Wherever a method is named below, the value is a machine-learned estimate of what it would give, not a calculation or measurement. Some random noise has been added.

Estimated binding energy of the complex (energy released on pairing) for neutral pair from neutral constituents for Ag_{Ge}–Ba_{Ge} in zinc-blende Si₀.₅Ge₀.₅ (an ordered alloy) (estimated hybrid DFT (HSE06)): about 0.9 eV.
For reference, the estimated hybrid DFT (HSE06) binding energy (positive if they attract) (between neutral defects) for a substitutional Cd atom paired with a substitutional Se atom in α-germanium is 1.9 eV.
Applied to a substitutional Be impurity at the Ge site adjacent to a substitutional Na impurity at the Si site in zinc-blende SiGe (long-range-ordered alloy), estimated hybrid DFT (HSE06) gives the E_bind for neutral pair from neutral constituents (energy cost of separating the pair) as 2.00 eV.
For a system consisting of a defect pair of substitutional Pt on the Ge site and substitutional Mg on the Ge site (Pt(Ge)–Mg(Ge)) in zinc-blende Si0.5Ge0.5 (atomically ordered alloy), the estimated hybrid DFT (HSE06) binding energy of the complex (neutral defects, > 0 is attractive) is 0.2 eV.
For reference, the estimated hybrid DFT (HSE06) pair binding energy (neutral defects, positive = bound) for the Ru-Au pair (Ru_Ge–Au_i) in α-germanium is about 1.9 eV.
